Values estimated by a neural network for real and hypothetical materials (not calculations):

Ni2TiO4 in P4122, O migration by the interstitial mechanism, path: the easiest by ML-HSE06 on a learned potential's paths → migration barrier 0.57 eV
C16H16N2O2 in #2, migration of the N vacancy, ion charge: 3, path: the easiest by ML-HSE06 on a learned potential's paths → migration barrier 1.15 eV